We used a machine-learned model to estimate what the named method would give for every value below; these are not calculations or measurements. Some random noise has been added.

Property: binding energy of the added interstitial; system: a monovacancy with three In substituted in its first shell in Ge (Fd-3m) after capturing the Al interstitial (remark: all defects neutral); surrogate HSE06 value: about 2.48 eV.
This section concerns the vacancy-dopant cluster TeAs3V in Si, whose full dissociation energy (cost of separating the cluster into a vacancy and individual dopants, all neutral) in surrogate HSE06 is 8.1 eV.
Here the incremental binding energy (separate cluster and interstitial minus the combined complex, all neutral) for one W atom in an interstitial position attached to a single C2V defect in Si (Fd-3m) is given by surrogate HSE06 as 4.1 eV.
Surrogate r2SCAN puts the relaxed separation energy per unit area for the Pd(001)-on-Sr-ended SrHfO3(101) (orthorhombic perovskite structure) interface carrying Cl impurities at 1.2e15 cm⁻² (remark: not checked against measurements) at 1.26 J/m2.
The binding energy (drop in energy from two distant neutral defects to one neutral pair) for the nearest-neighbour configuration of substitutional Al on the W site and a vacancy on the S sublattice in bulk 2H-WS2, according to surrogate HSE06, is 0.85 eV.
Turning to wurtzite BeO containing a single Fe atom replacing Be and the H_i defect as nearest neighbours, the surrogate HSE06 defect binding energy (pair and separate parts all uncharged, positive means bound) amounts to about 1.78 eV.
Result for Gd5Si3 on Si(111) with an extra Ru atom between lattice sites at the interface (remark: an idealized interface), surrogate r2SCAN level, segregation energy (negative when the best interface site is more stable than a site inside the semiconductor): -2.5 eV.
The surrogate r2SCAN number for the bulk-to-interface transfer energy (dopant energy at the best interface site minus that in the semiconductor) of the amorphous CaO/Si(001) interface with Zn on a host lattice site (remark: an idealized interface; a learned potential made the glass) is -0.33 eV.
Surrogate r2SCAN puts the dopant segregation energy (best interface site relative to the semiconductor interior, negative if the interface is preferred) for the Ag interstitial at the buried interface of CrGe-covered Si(111) (remark: an idealized interface) at -1.25 eV.
Surrogate r2SCAN puts the film-substrate work of separation (including relaxation, with the impurity remaining on the surface where it is more stable) for the Cr(110)-on-LaOBr(001) (matlockite structure) interface carrying 10.7 O atoms per square nanometre (remark: not checked against measurements) at 0.0 J/m².
The neutral binding energy (referenced to the two isolated neutral defects, positive if pairing is favoured) obtained with surrogate HSE06 for one F atom in place of a host Si atom and one Y atom in place of a host Si atom side by side in Si is 3.8 eV.
